To the reader: each result here is what a machine-learned model estimates the named functional would give, not a calculation or measurement. Some random noise has been added.

The predicted association energy (> 0 is attractive) for neutral defects for the bismuth–ruthenium complex (Bi_As–Ru_Ga) in cubic GaAs, using ML-hybrid DFT (HSE06), is about 0.2 eV.
Note that the ML-DFT (r2SCAN) segregation energy (minimum dopant energy over interface sites minus its energy within the semiconductor) for one B atom in an interstitial position at the Si (111) face beneath a layer of Nb3Ga (remark: an idealized interface) is -3.95 eV.
ML-DFT (r2SCAN) predicts the relaxed work of separation for the NiAl (110)/SrO-terminated SrTiO3 (001) interface after the addition of H at an areal density of 11.0 nm^-2 (remark: not checked against measurements) to be about 0.55 J/m2.
For Cr (110) bonded to N-terminated ε-TaN-type TaN (11-21) with 1.0e15 atoms/cm² of Mn in between (remark: this method has passed no lab check, and failed one on pairs that react), ML-r2SCAN+rVV10 gives the relaxed adhesion energy (work per area to split the interface, minimized over which surface keeps the impurity) as 4.09 J/m2.
With exchange and correlation described by ML-r2SCAN+rVV10, the film-substrate work of separation (including relaxation, with the impurity remaining on the surface where it is more stable) for Ti (0001) on ScN (001) with Mn impurities at 8.9e14 cm⁻² between them (remark: this method failed its lab check) is 2.89 J/m2.
The binding energy (positive if they attract) (between neutral defects) for the B(i)–Li(i) center in α-germanium, according to ML-hybrid DFT (HSE06), is 1.3 eV.
For an interstitial Ta atom at an interface site in the ZrGe2/SiGe (001) stack (remark: an idealized interface), the ML-DFT (r2SCAN) best-site segregation energy is -1.7 eV.
For Ta (110) bonded to CaF2 (111) with a sheet density of 1.1e15 B atoms per cm² in between (remark: this method failed a lab check: a work of adhesion's change between two substrates), ML-r2SCAN+rVV10 gives the relaxed work of separation (impurity left on the energetically preferred surface) as 0.56 J/m2.
Note that the ML-hybrid DFT (HSE06) stepwise interstitial binding energy for the Bi3V cluster in α-Ge after capturing an interstitial Ni atom (remark: all defects neutral) is 0.89 eV.
Based on ML-hybrid DFT (HSE06), the neutral binding energy (referenced to the two isolated neutral defects, positive if pairing is favoured) for a single Na atom replacing W in the first coordination shell of Se occupying one S site in WS2 monolayer is estimated at 0.3 eV.
When a vacancy of O next to Pt on Sn's site in rutile SnO2 (P42/mnm) is treated with ML-hybrid DFT (HSE06), the pairing energy (neutral defects, isolated defects minus complex) is about 1.6 eV.
We report the ML-DFT (r2SCAN) solute segregation energy (energy with the dopant at its preferred interface site less that with it in the semiconductor) for As substituting for Si at the junction of a-Ho2Si2O7 and Si (001) (remark: an idealized interface; a learned potential made the glass) as about -0.69 eV.
For the S-Al pair (S_i–Al_i) in diamond-cubic Ge, the binding energy (positive if they attract) (between neutral defects) at the ML-hybrid DFT (HSE06) level of theory is about 1.41 eV.
With the ML-DFT (r2SCAN) functional, the work of separation (relaxed, with the impurity staying on whichever surface gives the lower energy) for a layer of In (101) on a substrate of TaN-terminated Ta2N (11-21) with Cr at a coverage of 3/4 ML sandwiched between them (remark: not checked against measurements) works out to about 2.6 J/m2.
